Surrogate-model predictions

* zinc-blende Si<sub>0.5</sub>Ge<sub>0.5</sub>, Ga on the Ge site complexed with a Be interstitial, ordered alloy: ML-estimated DFT-HSE06 binding energy of the complex for (Ga<sub>Ge</sub>-Be<sub>i</sub>) (q = +1) from Ga<sub>Ge</sub> (q = -1) + Be<sub>i</sub> (q = +2) (energy cost of separating the pair) 0.96 eV
* HfSiO<sub>4</sub> [I4<sub>1</sub>/amd, #141], La on the Si site complexed with a Cu interstitial: surrogate DFT-HSE06 binding energy of the complex for (La<sub>Si</sub>-Cu<sub>i</sub>) (q = +1) from La<sub>Si</sub> (q = -1) + Cu<sub>i</sub> (q = +2) (energy cost of separating the pair) 1.41 eV
* Ge, Fe interstitial complexed with a Li interstitial: surrogate DFT-HSE06 binding energy of the complex for neutral pair from neutral constituents (energy cost of separating the pair) 0.19 eV
* β-Ga<sub>2</sub>O<sub>3</sub> [C2/m, #12], Ta on the Ga site complexed with a Ga self-interstitial: estimated DFT-HSE06 binding energy of the complex for Fermi level at the host's own trapped hole's level (energy cost of separating the pair) -1.68 eV
* ordered Hf<sub>0.5</sub>Zr<sub>0.5</sub>O<sub>2</sub> [Pc, #7], I on the O site complexed with Sr on the Hf site, ordered alloy: estimated DFT-HSE06 binding energy of the complex for (I<sub>O</sub>-Sr<sub>Hf</sub>) (q = +3) from I<sub>O</sub> (q = +3) + Sr<sub>Hf</sub> (q = 0) (energy cost of separating the pair) 1.7 eV
* monoclinic HfO<sub>2</sub> [P2<sub>1</sub>/c, #14], P on the Hf site complexed with W on the Hf site: ML-estimated DFT-HSE06 binding energy of the complex for (P<sub>Hf</sub>-W<sub>Hf</sub>) (q = -3) from P<sub>Hf</sub> (q = -2) + W<sub>Hf</sub> (q = -1) (energy cost of separating the pair) 0.44 eV
* baddeleyite (ZrO<sub>2</sub>), Mo on the Zr site complexed with a Be interstitial: ML-DFT-HSE06 binding energy of the complex for (Mo<sub>Zr</sub>-Be<sub>i</sub>) (q = +4) from Mo<sub>Zr</sub> (q = +2) + Be<sub>i</sub> (q = +2) (energy cost of separating the pair) -0.53 eV
* Si, substitutional Pd atom complexed with a substitutional Sn atom: estimated DFT-HSE06 binding energy of the complex for (Pd<sub>Si</sub>-Sn<sub>Si</sub>) (q = -1) from Pd<sub>Si</sub> (q = -1) + Sn<sub>Si</sub> (q = 0) (energy cost of separating the pair) 0.13 eV
* rutile (TiO<sub>2</sub>), C on the O site complexed with F on the O site: ML-predicted DFT-HSE06 binding energy of the complex for (C<sub>O</sub>-F<sub>O</sub>) (q = +7) from C<sub>O</sub> (q = +6) + F<sub>O</sub> (q = +1) (energy cost of separating the pair) -0.19 eV
* rutile GeO<sub>2</sub>, Sb on the Ge site complexed with a Ni interstitial: ML-estimated DFT-HSE06 binding energy of the complex for (Sb<sub>Ge</sub>-Ni<sub>i</sub>) (q = +3) from Sb<sub>Ge</sub> (q = +1) + Ni<sub>i</sub> (q = +2) (energy cost of separating the pair) -0.93 eV
* GaN, vacancy on the N sublattice complexed with a Li interstitial: ML-DFT-HSE06 binding energy of the complex for Fermi level at the valence band maximum (energy cost of separating the pair) -1.05 eV
* AlN, Ta on the Al site complexed with a Na interstitial: ML-DFT-HSE06 binding energy of the complex for Fermi level in the middle of the gap (energy cost of separating the pair) -0.96 eV
* alpha-quartz SiO<sub>2</sub>, Ga on the Si site complexed with Zn on the Si site: estimated DFT-HSE06 binding energy of the complex for Fermi level at the conduction band minimum (energy cost of separating the pair) -2.03 eV
* α-Al<sub>2</sub>O<sub>3</sub>, Lu on the Al site complexed with a Li interstitial: ML-DFT-HSE06 binding energy of the complex for neutral pair from neutral constituents (energy cost of separating the pair) 0.59 eV